These calculated values have been blurred a little, so none is exact.

For interfacial H_i in Si₀.₅Ge₀.₅/Si(001) (2D concentration of 1.69×10¹⁴ atoms per cm²) (remark: the alloy is an ordered stand-in), the partitioning energy (bulk Si₀.₅Ge₀.₅ minus bulk Si) expected from approximate HSE06 hybrid DFT is about 0.09 eV.
For the ScIn₃/AlAs(110) interface (remark: this method failed its lab check), the approximate r2SCAN with HSE06 band edges Ec − EF at the interface is 1.14 eV.
If approximate HSE06 hybrid DFT is used for the O_P–Be_In complex in zinc-blende InP (F4̄3m), the resulting complex binding energy for Be_In′ + O_P• → (Be_In-O_P)× (energy cost of separating the pair) is 0.8 eV.
Method: approximate dielectric-dependent hybrid + spin-orbit coupling; property: conduction-band edge of Na₀.₅Ag₀.₅SbO₃ above that of YGaO₃; structure: YGaO3/Na0.5Ag0.5SbO3 on Na0.5Ag0.5SbO3(001) (remark: this method failed a lab check: barrier for electrons); value: about -3.58 eV.
As for LaNbO₄(221̄) (C2/c) on a Zn₃P₂(101) (P4₂/nmc) substrate, the valence-band edge of LaNbO₄ above that of Zn₃P₂ with approximate r2SCAN+rVV10 with HSE06 band edges comes out at -3.49 eV.
In the case of a-MgTiO₃/Si (remark: a learned potential made the glass; this method failed its lab check), the ΔEv (barrier for holes from Si into MgTiO₃) from approximate r2SCAN with hybrid band edges is 3.47 eV.
Q: What is the approximate r2SCAN meta-GGA ΔE_seg (bulk Si → interface) for interstitial fluorine at the interface of germanium grown on (110)-oriented silicon (2D concentration of 0.8×10¹⁴ atoms per cm²)? A: about 0.0 eV.
In this work, the valence-band edge of AlAs₀.₈₁₂₅Sb₀.₁₈₇₅ above that of Cd₀.₁₈₇₅Mg₀.₈₁₂₅S₀.₉₃₇₅Te₀.₀₆₂₅ for the AlAs₀.₈₁₂₅Sb₀.₁₈₇₅/Cd₀.₁₈₇₅Mg₀.₈₁₂₅S₀.₉₃₇₅Te₀.₀₆₂₅ interface (substrate: Ge(110)) at the approximate HSE06 + spin-orbit coupling level is 1.78 eV.
If you need the valence-band edge of Al₀.₂₅Ga₀.₇₅As above that of GaAs for the Al₀.₂₅Ga₀.₇₅As/GaAs(001) heterojunction, approximate r2SCAN meta-GGA gives about 0.0 eV.
Going by approximate HSE06 hybrid DFT, the ΔE_seg (bulk Si → interface) for an interfacial Al_Ge or Al_Si defect in the Si₀.₅Ge₀.₅/Si(001) heterostructure (2D concentration of 1.69×10¹⁴ atoms per cm²) (remark: the alloy is an ordered stand-in) should be -0.3 eV.
